Surrogate-model predictions

3C-SiC (F-43m), Ga at a site normally held by C in the first coordination shell of a single Sc atom replacing C by ML-predicted HSE06 → pair binding energy at total charge +2 1.26 eV
Hf0.5Zr0.5O2 in hafnia's polar orthorhombic form, with Hf and Zr in alternate (001) planes, Sr occupying one Zr site directly beside substitutional Zn on the Zr site by ML-HSE06 → binding energy of the pair in charge state +1 1.27 eV
monoclinic ZrO2, first-neighbour pair formed by Ti at a site normally held by Zr and the C interstitial by ML-estimated HSE06 → complex binding energy, Ti_Zr(0) + C_i(+2) → Ti_Zr–C_i(+2) 1.02 eV
monoclinic HfO2, Co interstitial next to one K atom in an interstitial position by estimated HSE06 → binding energy of the complex formed via Co_i(+2) + K_i(+1) → Co_i–K_i(+3) -0.33 eV
cubic BN, Ti_B-Y_B complex by ML-estimated HSE06 → binding energy (Fermi level at mid-gap) 0.42 eV
wurtzite GaN, gallium vacancy beside yttrium in place of one gallium atom by ML-HSE06 → binding energy (positive if they attract) (between neutral defects) 0.57 eV
zinc-blende InP, Ag on In's site next to As on In's site by ML-predicted HSE06 → binding energy (attraction positive) for Ag_In(-1) + As_In(+2) → Ag_In–As_In(+1) 0.8 eV
corundum (Al2O3), Ba_Al-La_Al pair by ML-predicted HSE06 → complex binding energy for total charge +2 0.6 eV